Surrogate-model predictions (not calculations)

1. Mg2Ge(110) [Fm-3m]/SnO2(110) [P4_2/mnm] interface, lattice match 2: ML-r²SCAN+rVV10 with HSE06 band edges VBO (Mg2Ge relative to SnO2) 3.48 eV
2. P-3m1 La2O3(0001) on P21/m HfS3(001): ML-r²SCAN+rVV10 with HSE06 band edges VBO (La2O3 relative to HfS3) 0.38 eV